# ML estimates for known or invented materials (not simulated directly)

We ran ML-r²SCAN on the lanthanum gadolinium oxide La15GdO24 (C2) and found that its modulus of elasticity in shear is 45 GPa.